* PtRaH6 (space group R-3m, #166): ML-HSEsol estimated band gap 4.07 eV
* SrLiSCl (space group Pnma): ML-HSE06 estimated band gap 4.49 eV
* LiAu2C6 (space group P-31m): ML-HSE06 estimated band gap 0.00 eV
* Ti2Sr2O5Cl2 (space group I4/mmm, #139): ML-HSE06 estimated band gap 3.43 eV